Cs5CuTe3 (10-10) surface [P63/mcm, no. 193] | ML-RPBE | RPBE adsorption energy of H: 0.3 eV
Sn2TiVS6 (10-11) surface [P-3m1, no. 164] | ML-r2SCAN | surface energy per unit area: 0.2 J/m^2
CsBaTaS4 [P21/m, no. 11] | ML-r²SCAN+rVV10 | electron band mass: 1.4 m0
LuNbO3 [Ima2] | ML-r2SCAN | estimated bandgap energy: 1.6 eV
Ba2Mg(OH)6 (101) surface [P21/c, no. 14] | ML-r2SCAN | IP: 4.9 eV
amorphous Ge31S47Te22 | ML-r2SCAN (remark: a learned potential made the glass) | ε(0): 10
amorphous tin silicon tungsten oxide (Si/(Sn+Si+W) = 0.23, W/(Sn+Si+W) = 0.16) | ML-r²SCAN+rVV10 (remark: a learned potential made the glass) | mass density: 5.5 g/cc
amorphous indium magnesium zirconium oxide (Mg/(In+Mg+Zr) = 0.24, Zr/(In+Mg+Zr) = 0.06) | ML-r2SCAN (remark: a learned potential made the glass) | ε(0): 16
Sc2In2O [R-3m, no. 166], neutral vacant In site, In-rich | ML-r2SCAN | E_f: 1.3 eV
C18H8Br2N4O4 [P-1, no. 2] | ML-HSE06 | estimated bandgap energy: 2.4 eV
ScWOs2 (100) surface [Fm-3m, no. 225] | ML-RPBE | RPBE adsorption energy of Cl: -2.1 eV
InRhO3 [P63/mmc, no. 194] | ML-r2SCAN | electronic contribution to the dielectric constant from r2SCAN: 6.6
Mn2NbTe6 (20-1) surface [C2/m, no. 12] | ML-r²SCAN+rVV10 | work function: 4.9 eV
amorphous Sb39Se40Nb21 | ML-r²SCAN+rVV10 (remark: a learned potential made the glass) | formation energy per atom: -0.3 eV/atom
amorphous zirconium aluminum yttrium oxide (Al/(Zr+Al+Y) = 0.28, Y/(Zr+Al+Y) = 0.24) | ML-r²SCAN+rVV10 (remark: a learned potential made the glass) | mass density: 4.9 g/cc
Lu5Ge6 [Cmmm], Ge migration by the interstitial mechanism, path: the easiest | ML-r²SCAN on a learned potential's paths | barrier height for migration: 0.4 eV